A machine-learned model estimated all of the following values to approximate the stated functional; they are not calculations or measurements. Some random noise has been added.

What does estimated r2SCAN give for the interfacial dopant segregation energy of Si at a site normally held by Ge at the interface of Ge(110) with an overlayer of EuSi2 (remark: an idealized interface)? 0.0 eV.
In the case of a single Sb atom replacing Si where amorphous La0.9Ga0.1O1.5 meets SiGe(001) (remark: an idealized interface; a learned potential made the glass), the bulk-to-interface segregation energy from estimated r2SCAN is -0.2 eV.
In the case of a defect pair in In2O3 with Ni on the In sublattice next to the Zn interstitial, the binding energy (cost of moving the two defects far apart, all species neutral) from estimated HSE06 is 1.9 eV.
Note on a vacancy on the B sublattice in zinc-blende BAs after capturing Ti at an interstitial site: pair dissociation energy (energy needed to split the neutral pair into isolated neutral defects) with estimated HSE06 is 3.5 eV.
For the work of adhesion (energy per area to part the interface into relaxed surfaces, leaving the impurity where the energy is lower) for Cr(110) deposited over Ti impurities at 4.4e14 cm⁻² on anti-CdI2-type Ta2C(01-12) (remark: not checked against measurements), the estimated r2SCAN value is 4.12 J/m².
The estimated r2SCAN number for the work of separation of the V(110)/Ti5Si3(10-10) (Mn5Si3 structure) junction incorporating Al at an areal density of 6.6 nm^-2 (remark: not checked against measurements) is 2.91 J/m².
Entry for AlN (P63mc) with Co at an interstitial site sitting right next to the Na interstitial (remark: all defects neutral): estimated HSE06 pairwise binding energy = 1.2 eV.
With the estimated r2SCAN functional, the work of adhesion (energy per area to part the interface into relaxed surfaces, leaving the impurity where the energy is lower) for a film of Pd(111) on rock salt-type TiN(110) with a sheet density of 6.8e14 O atoms per cm² at the interface (remark: not checked against measurements) works out to 0.8 J/m2.
At the estimated HSE06 level, the total vacancy-dopant binding energy for a vacant site bordered by three Bi and one C in substitutional positions in Si (Fd-3m) (remark: all defects neutral) is 5.9 eV.
Note on Ag(001) on rutile-type SnO2(101) with Cl impurities at 3.7e14 cm⁻² where the two meet (remark: this method failed a lab check: a work of adhesion's change between two substrates): relaxed separation work (lower of the values for leaving the impurity on the film or on the substrate) with estimated r2SCAN+rVV10 is 0.7 J/m2.
Based on estimated HSE06, the pair dissociation energy (energy needed to split the neutral pair into isolated neutral defects) for Zr on the Ge sublattice in the first coordination shell of the Nb_i defect in SiGe is estimated at 0.9 eV.
In estimated HSE06, the incremental interstitial binding energy associated with the defect in Si made by adding Hf at an interstitial site to the dopant-decorated vacancy Zn2V (remark: all defects neutral) is 3.4 eV.
The estimated HSE06 neutral-pair binding energy for the nearest-neighbour pair of Sb at a site normally held by O and Si substituting for O in rutile TiO2 is -1.8 eV.
The best-site segregation energy that estimated r2SCAN assigns to the Al_Si substitutional defect at the SiGe(001) face beneath a layer of Mo (remark: an idealized interface) is about -1.1 eV.
We report the estimated HSE06 defect-defect binding energy for In2O3 with interstitial C sitting right next to an extra O atom between lattice sites (remark: all defects neutral) as 3.2 eV.
The estimated r2SCAN value of the interfacial segregation energy (energy at the preferred interface site, taking the semiconductor interior as zero) for the amorphous B0.9Hf0.1O1.55/Si(001) heterointerface hosting the Li_i defect (remark: an idealized interface; a learned potential made the glass) is about -1.6 eV.
The solute segregation energy (energy with the dopant at its preferred interface site less that with it in the semiconductor) obtained with estimated r2SCAN for YGa2 on SiGe(001) with substitutional Mg on the Si site at the interface (remark: an idealized interface) is -1.6 eV.
For a cluster of three Zn substituted next to a vacancy in Ge after capturing the B_i defect, we find the estimated HSE06 interstitial trapping energy (energy before capture minus energy after, neutral charge states throughout) to be about 2.9 eV.
